ML-r2SCAN gives trigonal Au3V2N in P-3m1 a predicted band gap E_g of 0.00 eV.
ML-r2SCAN+U predicts that tetragonal WSr3O6 in P4_3 has a predicted band gap E_g of 3.71 eV.